Estimates, from a fitted model

For each compound: ML-estimated heat of formation [eV/atom]; ML-estimated volume per atom [Å³]
Na4BaGe3O9: -2.21 14.8
CsYbV3PO12: -2.77 15.0
La5Sn3 (P63/mcm): -0.80 34
NaCaH3: -0.49 13.3
SrSbTeCl3: -1.56 30